{"compound": "tetragonal PdHg(111) covered by rhombohedral RbNdSe₂(101̄1)", "method": "ML-r²SCAN+rVV10", "shortest film–substrate distance [Å]": 2.6}
{"compound": "vanadium gallium nickel oxide V₈Ga₇NiO₁₆", "space_group": "P1", "method": "ML-DFT (r2SCAN)", "FM stabilisation energy against the most favourable competing order [meV per magnetic atom]": -140}
{"compound": "BeMnI2Br2", "space_group": "C2/m", "method": "ML-r²SCAN shifted to the HSE06 gap + spin-orbit coupling", "reciprocal dispersive power": 25}
{"compound": "TlAg16Ga7Al8S32", "space_group": "I-4", "method": "ML-DFT (r2SCAN)", "energy separation ΔE to the next valence band [eV]": 0.03}
{"compound": "Na2Pd(SO4)2", "space_group": "P-1", "method": "ML-DFT (r2SCAN)", "highest longitudinal-optic mode frequency at the Brillouin zone centre [cm-1]": 1290}
{"compound": "titanium rhodium arsenide TiRhAs", "space_group": "F4̄3m", "method": "ML-DFT (r2SCAN)", "electron Fröhlich parameter αe": 0.32}
{"compound": "LiMg2Ru3H9", "space_group": "P-3m1", "method": "ML-DFT-PBEsol", "V/N [A^3/atom]": 8.2}
{"compound": "YFeTeO₆", "space_group": "C2/c", "method": "ML-r²SCAN+U and HSE06", "ωLO,max [cm-1]": 743}
{"compound": "Hf5Au4", "space_group": "I4/mmm", "method": "ML-DFT (r2SCAN)", "λ × ρ0 [×10⁻¹⁶ Ω m²]": 18}
{"compound": "C₁₆H₁₅Pb₃O₃S", "space_group": "P1̄", "method": "ML-r²SCAN+rVV10 shifted to the HSE06 gap", "long-wavelength birefringence": 0.22}
{"compound": "Ta3Fe3Ni7Pt2O12F18", "space_group": "Pm", "method": "ML-r²SCAN+U", "elastic anisotropy index Aᵁ": 0.8}
{"compound": "intermetallic Tb₃Sn₂Au₃", "space_group": "Cmcm", "method": "ML-DFT (r2SCAN)", "color coordinate L*": 77}